Machine-learning estimates, not calculations

When a NbP (001) [I4₁md]/YbHg (100) [Pm3̄m] junction is calculated with ML-r2SCAN+rVV10, the work of separation W_sep is 2.9 J m⁻².